Calculated results with some random noise added

Compound; Symmetry; System; Functional; Binding energy of the complex for Y_Hf′ + H_i′ -> (Y_Hf-H_i)′′ (energy released on pairing) [eV]
monoclinic HfO2; No. 14; defect pair of yttrium incorporated on the hafnium sublattice and hydrogen at an interstitial site; approximate HSE06; 0.3